Estimated by a model fitted to DFT

With ML-DFT-HSE06, we obtain for Hf on B's site next to Ti on B's site in BN in F-43m (remark: shallow levels aren't counted) a (+2/+1) charge transition level above the VBM of 2.81 eV. Calculations on the F–Li complex (F(i)–Li(i)) in alpha-quartz SiO2 with ML-DFT-HSE06 yield an E_bind (isolated defects minus complex) for Fermi energy at the valence band edge of -0.67 eV. With estimated DFT-HSE06, we obtain for the Hf–Cl complex (Hf(Mo)–Cl(i)) in 2H-MoS2 in P63/mmc an E_bind (isolated defects minus complex) for (Hf(Mo)–Cl(i))^-1 from Hf(Mo)^-2 + Cl(i)^+1 of 1.48 eV. With ML-DFT-HSE06, we obtain for Pd on Si's site next to Sn on Si's site in diamond cubic Si in Fd-3m (remark: shallow levels aren't counted) a (0/-1) charge transition level above the VBM of 0.97 eV. With surrogate DFT-r2SCAN, we obtain for As migration by the interstitial mechanism in HfZrO4 in Pc (ordered ferroelectric, charge +1) a migration barrier of 1.21 eV. Calculations on F on O's site next to Fe on Ti's site in tetragonal SrTiO3 in I4/mcm with estimated DFT-HSE06 yield an E_bind (isolated defects minus complex) for Fermi level at the host's own trapped hole's level of 0 eV. Calculations on C-vacancy-assisted migration of C-site Al in rocksalt TaC with ML-DFT-r2SCAN yield a migration barrier of 5.7 eV. Calculations on As on Ga's site next to Mg on Ga's site in wurtzite GaN in P63mc with ML-estimated DFT-HSE06 yield an E_bind (isolated defects minus complex) for (As(Ga)–Mg(Ga))^-1 from As(Ga)^0 + Mg(Ga)^-1 of 0.19 eV. With ML-estimated DFT-r2SCAN, we obtain for Ga migration by the vacancy mechanism in NiSi2 in Fm-3m (fluorite-type, on Si's site, paired with a vacancy of Si) a migration barrier of 1.76 eV. With ML-DFT-HSE06, we obtain for the F–Ga complex (F(O)–Ga(i)) in β-Ga2O3 in C2/m (remark: shallow levels aren't counted) a (+2/0) charge transition level below the CBM of 0.21 eV. With surrogate DFT-HSE06, we obtain for the Mn–O complex (Mn(i)–O(i)) in diamond (C) (remark: shallow levels aren't counted) a (+2/+1) charge transition level above the VBM of 1.48 eV. With ML-estimated DFT-HSE06, we obtain for the Al–Fe complex (Al(W)–Fe(i)) in 2H-WS2 in P63/mmc an E_bind (isolated defects minus complex) for neutral pair from neutral constituents of 3.17 eV. With surrogate DFT-HSE06, we obtain for the Te–Zr complex (Te(O)–Zr(Hf)) in o-HfO2 in Pca21 (remark: shallow levels aren't counted) a (+6/+4) charge transition level above the VBM of 0.79 eV. With ML-estimated DFT-HSE06, we obtain for the W–W complex (W(Hf)–W(Hf)) in hafnon (HfSiO4) an E_bind (isolated defects minus complex) for (W(Hf)–W(Hf))^-1 from W(Hf)^-1 + W(Hf)^0 of 0.56 eV. Calculations on Sr on Al's site next to a vacancy of Al in alpha-Al2O3 in R-3c with surrogate DFT-HSE06 (remark: shallow levels aren't counted) yield a (+1/0) charge transition level above the VBM of 1.2 eV. With estimated DFT-r2SCAN, we obtain for Sb(i) migration in rhombohedral LaAlO3 (charge state +3) a migration barrier of 1.8 eV. Calculations on Zn on Sn's site next to interstitial Cl in α-SnO in P4/nmm with ML-DFT-HSE06 yield an E_bind (isolated defects minus complex) for (Zn(Sn)–Cl(i))^0 from Zn(Sn)^-1 + Cl(i)^+1 of 0.87 eV. With ML-predicted DFT-HSE06, we obtain for the Hf–Cl complex (Hf(Ge)–Cl(i)) in α-quartz GeO2 (remark: shallow levels aren't counted) a (0/-1) charge transition level above the VBM of 3.5 eV. With surrogate DFT-HSE06, we obtain for the Se–Cd complex (Se(Te)–Cd(i)) in zincblende CdTe (remark: shallow levels aren't counted) a (+2/0) charge transition level below the CBM of 0.15 eV. With ML-estimated DFT-HSE06, we obtain for Cr on Si's site next to a vacancy of Si in 4H-SiC in P63mc (remark: shallow levels aren't counted) a (-1/-2) charge transition level above the VBM of 2.13 eV. With surrogate DFT-HSE06, we obtain for the Sn–Zr complex (Sn(Ga)–Zr(Ga)) in zincblende GaAs an E_bind (isolated defects minus complex) for (Sn(Ga)–Zr(Ga))^0 from Sn(Ga)^+1 + Zr(Ga)^+1 + 2 e⁻ of -0.26 eV. Calculations on the Y–Be complex (Y(Zr)–Be(i)) in monoclinic ZrO2 in P21/c with ML-predicted DFT-HSE06 yield an E_bind (isolated defects minus complex) for (Y(Zr)–Be(i))^+2 from Y(Zr)^0 + Be(i)^+2 of 0.27 eV. Calculations on the Mg–Sb complex (Mg(Ga)–Sb(Zn)) in InGaZnO4 in P2/m (compositionally ordered alloy) with ML-predicted DFT-HSE06 yield an E_bind (isolated defects minus complex) for (Mg(Ga)–Sb(Zn))^0 from Mg(Ga)^-1 + Sb(Zn)^+1 of 0.46 eV. With ML-DFT-HSE06, we obtain for the Si–Cr complex (Si(Te)–Cr(i)) in ZnTe in F-43m (remark: shallow levels aren't counted) a (0/-1) charge transition level below the CBM of 1.32 eV. Calculations on F on O's site next to Mn on Si's site in ZrSiO4 in I41/amd with ML-estimated DFT-HSE06 yield an E_bind (isolated defects minus complex) for (F(O)–Mn(Si))^-1 from F(O)^+1 + Mn(Si)^-2 of 1.54 eV. Calculations on Ga-vacancy-assisted migration of Ga-site Sn in zincblende GaSb (charge state 0) with ML-DFT-r2SCAN yield a migration barrier of 1.68 eV. With ML-DFT-HSE06, we obtain for Ta on In's site next to interstitial Mn in bixbyite In2O3 in Ia-3 an E_bind (isolated defects minus complex) for (Ta(In)–Mn(i))^+4 from Ta(In)^+2 + Mn(i)^+2 of -1.38 eV. With ML-DFT-r2SCAN, we obtain for Mo migration by the interstitial mechanism in ZnO in P63mc (wurtzite, charge +2) a migration barrier of 1.05 eV. Calculations on the Hf–Na complex (Hf(Al)–Na(i)) in wurtzite AlN with ML-predicted DFT-HSE06 (remark: shallow levels aren't counted) yield a (+2/+1) charge transition level above the VBM of 4.12 eV. Calculations on vanadium migration by the interstitial mechanism in Y3Al5O12 in Ia-3d (garnet, charge +2) with ML-DFT-HSE06 yield a migration barrier of 1.08 eV. Calculations on P migration by the vacancy mechanism in TiN in Fm-3m (rock-salt, on Ti's site, paired with a vacancy of Ti) with ML-DFT-r2SCAN yield a migration barrier of 3.64 eV. Calculations on the Ti–Be complex (Ti(In)–Be(i)) in CuAu-type In0.5Ga0.5As (compositionally ordered alloy) with ML-DFT-HSE06 (remark: shallow levels aren't counted) yield a (+3/+1) charge transition level above the VBM of 0.36 eV.